Estimated by a model fitted to DFT

When SrBi₂O₄(100) [C2/m] with a BaAg₅(101̄0) [P6/mmm] overlayer is calculated with ML-r2SCAN+rVV10 (remark: this method failed a lab check: work of separation), the interfacial work of separation is 0.66 J/m^2.